Surrogate-model predictions

Task: estimate the ML-DFT-HSE06 result for an In–Ni defect pair (In_Ti–Niᵢ) in anatase TiO₂.
Answer: complex binding energy (energy cost of separating the pair) for (In_Ti–Niᵢ)[0] formed from In_Ti[-] + Niᵢ[+] 0.24 eV

Q: What does ML-estimated DFT-HSE06 give for a C–Si defect pair (C_N–Si_N) in wurtzite GaN?
A: The complex binding energy (energy cost of separating the pair) for (C_N–Si_N)[2+] formed from C_N[+] + Si_N[+] is 2.28 eV.